Surrogate-model predictions

Task: estimate the surrogate r2SCAN+rVV10 result for C2/m NbTe2(20-1) on Pm-3m LaCd(111).
Answer: work of separation 1.62 J m⁻²

Task: estimate the surrogate r2SCAN+rVV10 result for cubic MgS (100) on a scheelite-type CaWO4 (001) substrate.
Answer: work of separation 1.1 J m⁻²